Estimates from a network trained on simulations for materials that may not exist (not calculations):

ML-r2SCAN with HSE06 band edges run on tungsten chromium silicide (WCr2Si6) (C222, No. 21), silicon vacancy (remark: further charges may be stable) finished: (+/0) donor level above the valence band = 0.17 eV
ML-DD-RSH-CAM run on potassium manganese sulfide (K2Mn3S4) (P2/c, No. 13), sulfur-on-potassium antisite defect (remark: further charges may be stable) finished: (+/0) donor level above the valence band = 1.01 eV